PdZr2GeSi [#12] | ML-DFT (r2SCAN) | solar-weighted absorptance of an optically thick sample 47 %
Au5W12Pd12Sc3Y9 [#156] | ML-DFT (r2SCAN) | solar-weighted absorptance of an optically thick sample 42 %
La2Al5Zn6Pd2 intermetallic [#44] | ML-DFT (r2SCAN) | solar-weighted absorptance of an optically thick sample 37 %
manganese copper platinum selenide MnCu3Pt4Se12 [#71] | ML-DFT (r2SCAN) | solar-weighted absorptance of an optically thick sample 57 %